Machine-learning estimates, not calculations

surrogate r2SCAN predicts that Mn migration by the interstitial mechanism in Ga2O3 (space group C2/m) (β-phase, charge +4) has a migration barrier of 1.29 eV.
surrogate r2SCAN gives tellurium interstitial migration in ZrSiO4 (space group I41/amd, no. 141) (zircon-type, charge state 0) a migration barrier of 0.32 eV.
estimated HSE06 gives potassium interstitial migration in Ge (charge state +1) a migration barrier of 1.3 eV.
ML-predicted r2SCAN predicts that diffusion of the Re(Ga)-V(Ga) complex in GaP (charge state -1) has a migration barrier of 2.53 eV.
ML-HSE06 gives diffusion of the Ag(C)-V(C) complex in C (space group Fd-3m, no. 227) (diamond-cubic, charge state +1) a migration barrier of 8.69 eV.
ML-estimated HSE06 gives iron interstitial migration in SiC (space group P63mc, no. 186) (4H, charge state +1) a migration barrier of 2.39 eV.
ML-predicted HSE06 predicts that diffusion of the Si(Zn)-V(Zn) complex in ZnTe (charge state -2) has a migration barrier of 1.73 eV.
surrogate HSE06 gives cobalt interstitial migration in LaAlO3 (space group R-3c, no. 167) (rhombohedral, charge state +2) a migration barrier of 2.37 eV.